Estimated by a model fitted to DFT

{"formula": "cubic Ir(100)/tetragonal TaAs(103) interface", "xc": "ML-estimated r²SCAN+rVV10", "work of separation W_sep [J m⁻²]": 3.84}
{"formula": "cubic Ta3Al2C(110)/cubic GaAs(110) interface", "xc": "ML-estimated r²SCAN+rVV10", "remark": "this method failed a lab check: work of separation", "work of separation W_sep [J m⁻²]": 2.15}
{"formula": "rhombohedral Bi3Se4(0001)/trigonal MgI2(0001) interface", "xc": "ML-estimated r²SCAN+rVV10", "remark": "this method failed a lab check: work of separation", "work of separation W_sep [J m⁻²]": 0.25}
{"formula": "Cmcm HfSi2(021) on Cmcm ZrSi2(010)", "xc": "ML-estimated r²SCAN+rVV10", "work of separation W_sep [J m⁻²]": 2.99}
{"formula": "cubic VN(100)/orthorhombic Nb2B3(010) interface", "xc": "ML-estimated r²SCAN+rVV10", "work of separation W_sep [J m⁻²]": 3.03}
{"formula": "tetragonal Hf3Te2(001)/cubic ScPt3(100) interface", "xc": "ML-estimated r²SCAN+rVV10", "work of separation W_sep [J m⁻²]": 1.42}
{"formula": "hexagonal Mg(10-10)/C15 MgCu2(110) interface", "xc": "ML-estimated r²SCAN+rVV10", "work of separation W_sep [J m⁻²]": 2.14}
{"formula": "hexagonal Ti2InN(0001)/D0a TaNi3(010) interface", "xc": "ML-estimated r²SCAN+rVV10", "work of separation W_sep [J m⁻²]": 5.3}